# Machine-learning estimates (not simulated directly)

a-IGZO (In:Ga:Zn = 53:25:22) by ML-r2SCAN+rVV10 (remark: a learned potential made the glass) => Young modulus 106 GPa
InGeSe in R-3m by ML-r2SCAN (remark: without LO-TO splitting) => highest optical phonon frequency at Γ 260 cm⁻¹
strontium gadolinium bismuth selenide (Sr2GdBiSe6) in P21/c, (11-3) face by ML-r2SCAN+rVV10 => IP 5.1 eV
Fr2Cs4Zn3Sn3 in P-4n2 by ML-r2SCAN => elastic shear modulus 6 GPa
Y2Te2S in R3m by ML-r2SCAN and r2SCAN+rVV10 => total (electronic + ionic) dielectric constant 16
CsAgZn12In2 in Im-3m by ML-r2SCAN+rVV10 => bulk elastic modulus 62 GPa
Mg3Al8As10 in P3m1 by ML-r2SCAN => estimated bandgap 1.4 eV
amorphous Zr78Sc22 oxide by ML-r2SCAN+rVV10 (remark: a learned potential made the glass) => formation energy relative to the pure elements -3.7 eV per atom
aluminum cadmium oxide (Al2CdO4) in I4 by ML-r2SCAN => estimated bandgap 3.1 eV
MgPd6Te2 in P-62m, (11-21) surface by ML-RPBE => ΔE_OH* (RPBE) 0.3 eV
ZnAu2GeS4 in I-42m, neutral sulfur vacancy, sulfur-rich environment by ML-r2SCAN => defect formation enthalpy ΔHf 1.4 eV
sodium gold antimonide (Na2AuSb) in Cmcm, palladium substitutional on sodium by ML-HSE06 (remark: further charges may be stable) => (+1/0) donor level above the valence band 0.2 eV